These calculated values have been blurred a little, so none is exact.

For a defect pair of a Hf-for-Si substitution and a Mg-for-Si substitution in alpha-quartz silicon dioxide (P3$_2$21), the binding energy E$_b$ ($\mathrm{Hf_{Si}}^{0}$ + $\mathrm{Mg_{Si}}^{2-}$ ⇌ ($\mathrm{Hf_{Si}}$-$\mathrm{Mg_{Si}}$)$^{2-}$, energy cost of separating the pair) expected from approximate r2SCAN meta-GGA is -0.26 eV.
Method: approximate r²SCAN with HSE06 band edges; property: n-type Schottky barrier; structure: YIn$_3$ in contact with 4H-SiC(000-1) (remark: this method failed its lab check); value: about 2.83 eV.
Checked the approximate r2SCAN meta-GGA trap level E$_t$ − E$_v$ (0/+) for a defect pair of an Al-for-Si substitution and a Si vacancy defect in 4H-carborundum (remark: Al_Si–v_Si(+1) can rearrange into a lower defect; Al_Si–v_Si(0) can rearrange into a lower defect; Al_Si–v_Si can rearrange into a lower defect; at or just beyond a band edge in HSE06) and got 0.03 eV.
In approximate PBE0, the binding energy E$_b$ ($\mathrm{Nb_{Zr}}^{+}$ + $\mathrm{Sr_{Zr}}^{2-}$ ⇌ ($\mathrm{Nb_{Zr}}$-$\mathrm{Sr_{Zr}}$)$^{-}$, energy cost of separating the pair) associated with a defect pair of a Nb-for-Zr substitution and a Sr-for-Zr substitution in monoclinic zirconium oxide is about 0.48 eV.
For S interstitial migration in Si$_2$N$_2$O (disilicon dinitride oxide) (Cmc2$_1$, orthorhombic, q = 0), the migration energy (E$_m$) parallel to [0 0 1] expected from approximate r2SCAN meta-GGA is about 0.4 eV.
For a system consisting of crystalline Ni3Al on amorphous ZrO2 with 4.5 O/nm² between them (remark: a learned potential made the glass), the approximate r2SCAN meta-GGA unrelaxed interfacial separation energy per unit area is about 3.12 J/m^2.
Going by approximate r²SCAN (VASP, relaxed, k points: 4), the change in electron Schottky barrier height for substitutional P on Si site 1 of plane 3, with 4 Si nearest neighbors, in sample 3 of an amorphous Ti$_{0.33}$Si$_{0.67}$ contact to Si should be about -0.59 eV.
This section concerns a film of P(010) on Bi$_2$Se$_3$(0001), whose conduction band offset E$_c$(P) − E$_c$(Bi$_2$Se$_3$) in approximate r²SCAN+rVV10 with HSE06 band edges is 1.05 eV.
Turning to vacancy-mediated Zn diffusion on the Au sublattice in Au (gold), the approximate r2SCAN meta-GGA solute-vacancy binding energy (positive = attractive) amounts to 0.11 eV.
What does approximate HSE06 hybrid DFT give for the binding energy E$_b$ (neutral defects, energy cost of separating the pair) of a defect pair of a Cu-for-Ga substitution and a Si-for-Ga substitution in GaAs (gallium(III) arsenide)? about 1.59 eV.
For the trap level E$_t$ − E$_v$ (3-/2-) for a defect pair of a Si vacancy defect and a H interstitial defect in 4H-carborundum (remark: v_Si–H_i can rearrange into a lower defect), the approximate r2SCAN meta-GGA value is about 2.00 eV.
Note on a defect pair of a substitutional As dopant and a Si self-interstitial in Si (elemental silicon): metastable trap level E$_t$ − E$_v$ (+/2+) with approximate r2SCAN meta-GGA is about -0.5 eV.
Evaluating the change in the band offsets of Si$_{0.75}$Ge$_{0.25}$ relative to Si for Sn in place of Ge or Si at the interface of Si0.75Ge0.25 on Si(110) (0.6×10¹⁴ per cm²) (remark: the alloy is an ordered stand-in) with approximate r2SCAN meta-GGA gives 0.01 eV.
System: Pb dissolved in Cu at 700 K; functional: approximate r2SCAN meta-GGA; grain boundary segregation free energy: -1.01 eV.
